CrIrAg in P4/nmm was studied in ML-DFT (r2SCAN), where its cohesive energy per atom with spin-orbit coupling (SOC) equals 4.35 eV/atom.
CaPtO<sub>2</sub> in Imma was studied in ML-DFT (r2SCAN), where its cohesive energy per atom with spin-orbit coupling (SOC) equals 5.10 eV/atom.
Rb<sub>3</sub>GeSb<sub>3</sub> in Cm was studied in ML-r2SCAN+rVV10, where its cohesive energy per atom with spin-orbit coupling (SOC) equals 2.50 eV/atom.
Within ML-DFT (r2SCAN), Sr<sub>2</sub>MnIr<sub>3</sub>Sb<sub>4</sub> in P-4m2 is found to have a cohesive energy per atom with spin-orbit coupling (SOC) of 4.17 eV/atom.
Within ML-DFT (r2SCAN), Mg<sub>2</sub>Ni<sub>2</sub>In<sub>3</sub> in C2/m is found to have a cohesive energy per atom with spin-orbit coupling (SOC) of 2.93 eV/atom.
BVO4 in P213 was studied in ML-DFT (r2SCAN), where its cohesive energy per atom with spin-orbit coupling (SOC) equals 6.19 eV/atom.
Within ML-r2SCAN+rVV10, Cs2Rb2Na3LiTe4 in P-1 is found to have a cohesive energy per atom with spin-orbit coupling (SOC) of 2.61 eV/atom.
Within ML-r2SCAN+rVV10, C<sub>16</sub>H<sub>20</sub>FNO<sub>2</sub> in P-1 is found to have a cohesive energy per atom with spin-orbit coupling (SOC) of 4.77 eV/atom.
Within ML-DFT (r2SCAN), PdNi8Ge2 in C2/m is found to have a cohesive energy per atom with spin-orbit coupling (SOC) of 4.48 eV/atom.
Sr<sub>2</sub>PdAu<sub>3</sub>Sb<sub>4</sub> in P-4m2 was studied in ML-r2SCAN+rVV10, where its cohesive energy per atom with spin-orbit coupling (SOC) equals 3.74 eV/atom.
Within ML-DFT (r2SCAN), VWCoNi in Pmmm is found to have a cohesive energy per atom with spin-orbit coupling (SOC) of 5.39 eV/atom.
Within ML-DFT (r2SCAN), Y<sub>3</sub>Mg<sub>8</sub>Al<sub>7</sub>Ag<sub>2</sub> in R3m is found to have a cohesive energy per atom with spin-orbit coupling (SOC) of 3.02 eV/atom.
HfTi3Mn4 in P4/mmm was studied in ML-DFT (r2SCAN), where its cohesive energy per atom with spin-orbit coupling (SOC) equals 4.19 eV/atom.
Within ML-DFT (r2SCAN), Rb<sub>4</sub>Hg<sub>3</sub>F<sub>10</sub> in I4/mmm is found to have a cohesive energy per atom with spin-orbit coupling (SOC) of 3.04 eV/atom.
Within ML-DFT (r2SCAN), AgHgCl3 in Pm-3m is found to have a cohesive energy per atom with spin-orbit coupling (SOC) of 2.09 eV/atom.
C<sub>12</sub>H<sub>10</sub>CdP<sub>2</sub> in P2<sub>1</sub>/c was studied in ML-r2SCAN+rVV10, where its cohesive energy per atom with spin-orbit coupling (SOC) equals 4.93 eV/atom.
AgMo in P4/nmm was studied in ML-DFT (r2SCAN), where its cohesive energy per atom with spin-orbit coupling (SOC) equals 4.10 eV/atom.
Co<sub>2</sub>MnSe<sub>4</sub> in Fd-3m was studied in ML-DFT (r2SCAN), where its cohesive energy per atom with spin-orbit coupling (SOC) equals 3.70 eV/atom.
AgCsI2 in C2/m was studied in ML-r2SCAN+rVV10, where its cohesive energy per atom with spin-orbit coupling (SOC) equals 2.56 eV/atom.
TaVRe<sub>14</sub> in Cmmm was studied in ML-DFT (r2SCAN), where its cohesive energy per atom with spin-orbit coupling (SOC) equals 7.25 eV/atom.
Within ML-DFT (r2SCAN), N<sub>6</sub>Cu<sub>5</sub>Sn in Cmmm is found to have a cohesive energy per atom with spin-orbit coupling (SOC) of 4.00 eV/atom.
Within ML-DFT (r2SCAN), Ba<sub>3</sub>Pt<sub>7</sub>Mg<sub>2</sub> in R-3m is found to have a cohesive energy per atom with spin-orbit coupling (SOC) of 4.62 eV/atom.
Ru<sub>2</sub>HfIn in I4/mmm was studied in ML-DFT (r2SCAN), where its cohesive energy per atom with spin-orbit coupling (SOC) equals 5.62 eV/atom.
Within ML-DFT (r2SCAN), HfS6Zn6 in Immm is found to have a cohesive energy per atom with spin-orbit coupling (SOC) of 3.37 eV/atom.
Within ML-r2SCAN+rVV10, Na<sub>6</sub>I<sub>5</sub>Br in C2/m is found to have a cohesive energy per atom with spin-orbit coupling (SOC) of 2.66 eV/atom.
ZrTaPd<sub>2</sub>Pt<sub>8</sub> in C2 was studied in ML-DFT (r2SCAN), where its cohesive energy per atom with spin-orbit coupling (SOC) equals 5.85 eV/atom.
La2Pd3Al5 in Ibam was studied in ML-DFT (r2SCAN), where its cohesive energy per atom with spin-orbit coupling (SOC) equals 4.65 eV/atom.
Within ML-DFT (r2SCAN), Hf15ZrNb2Fe18 in Cmmm is found to have a cohesive energy per atom with spin-orbit coupling (SOC) of 5.45 eV/atom.
Within ML-DFT (r2SCAN), SrCa<sub>2</sub>Ga in Pnma is found to have a cohesive energy per atom with spin-orbit coupling (SOC) of 2.45 eV/atom.
Ba<sub>29</sub>Sr<sub>8</sub>In<sub>2</sub>Ag<sub>14</sub> in P-1 was studied in ML-DFT (r2SCAN), where its cohesive energy per atom with spin-orbit coupling (SOC) equals 2.43 eV/atom.
Ba10Ni3Te4Pt in P-1 was studied in ML-r2SCAN+rVV10, where its cohesive energy per atom with spin-orbit coupling (SOC) equals 3.80 eV/atom.
Zr3AlFe16Co8Ru10 in P3m1 was studied in ML-DFT (r2SCAN), where its cohesive energy per atom with spin-orbit coupling (SOC) equals 5.15 eV/atom.